Crystal; Space group; Functional; Remark; Result
monoclinic HfTa3V6Si2 (hafnium tantalum vanadium silicide); Cm, No. 8; ML-r2SCAN meta-GGA; -; formation energy per atom -0.31 eV/atom
film of Ti3Y on a-Al2O3, with 7 interfacial O atoms per nm²; -; ML-r2SCAN meta-GGA; "a learned potential made the glass; this method failed a lab check"; gate electrode EWF 3.21 eV
stack of two Ta2YS6 monolayers; -; ML-r2SCAN+rVV10; this method failed a lab check; separation energy per unit area 0.306 J/m2
monoclinic Ba6Zn2Sn2PdAu2; Cm, No. 8; ML-r2SCAN meta-GGA; -; formation energy per atom -0.63 eV/atom